ML estimates for materials that may not exist (not first-principles results)

We ran ML-r2SCAN+rVV10 on a Ti2CCl2 contact to WSSe monolayer (S side down) and found that its unrelaxed W_sep is 0.29 J m⁻².
We ran ML-r2SCAN+rVV10 on monolayer antimonene on TaC(100) and found that its unrelaxed W_sep is 0.86 J m⁻².